# A fitted model's guesses for real and hypothetical materials (not first-principles results)

With ML-r2SCAN with HSE06 band edges, we obtain for a magnesium-for-lanthanum substitution (MgLa) in La1 O9 Sb3 [Cmcm, no. 63] (remark: further charges may be stable) an acceptor level (0/-1) above Ev of 1.10 eV.
Calculations on an iridium-for-vanadium substitution (Ir_V) in N3 Sr2 V1 [C2/c, no. 15] with ML-HSE06 (remark: further charges may be stable) yield an acceptor level (0/-1) above Ev of 2.03 eV.
With ML-HSE06, we obtain for As on O's site in Ba2LaBiO6 [C2/m] (remark: further charges may be stable) an acceptor level (0/-1) above Ev of 2.58 eV.
With ML-r2SCAN with HSE06 band edges, we obtain for O on P's site in In3GaP4 [P-43m] (remark: further charges may be stable) an acceptor level (0/-1) above Ev of 1.37 eV.
Calculations on a missing beryllium atom (VBe) in Be1 Mg1 Te2 [I-42d, no. 122] with ML-r2SCAN+rVV10 with HSE06 band edges (remark: further charges may be stable) yield an acceptor level (0/-1) above Ev of 0.75 eV.
Calculations on a missing oxygen atom (VO) in orthorhombic perovskite ScYO3 with ML-r2SCAN with HSE06 band edges (remark: further charges may be stable) yield an acceptor level (0/-1) above Ev of 5.41 eV.
Calculations on Nd on Cu's site in CuGa3Se5 [P1] with ML-r2SCAN+rVV10 with HSE06 band edges (remark: further charges may be stable; 4f levels left out) yield an acceptor level (0/-1) above Ev of 1.88 eV.
With ML-HSE06, we obtain for a magnesium-for-aluminum substitution (MgAl) in Ag2 Al1 Ga1 S4 [I-4, no. 82] (remark: further charges may be stable) an acceptor level (0/-1) above Ev of 0.19 eV.
With ML-r2SCAN+rVV10 with HSE06 band edges, we obtain for In vacancy in In2TeSe2 [I41md] (remark: further charges may be stable) an acceptor level (0/-1) above Ev of 0.73 eV.
With ML-HSE06, we obtain for a manganese-for-germanium substitution (MnGe) in Ge2 Hf1 O8 Zr1 [I-4m2, no. 119] (remark: further charges may be stable) an acceptor level (0/-1) above Ev of 2.79 eV.
With ML-r2SCAN with HSE06 band edges, we obtain for a missing gallium atom (VGa) in Ga2 O5 Zn2 [C2/m, no. 12] (remark: further charges may be stable) an acceptor level (0/-1) above Ev of 1.22 eV.
Calculations on U on S's site in Li3Pb2US6 [C2/m] with ML-HSE06 (remark: further charges may be stable) yield an acceptor level (0/-1) above Ev of 1.63 eV.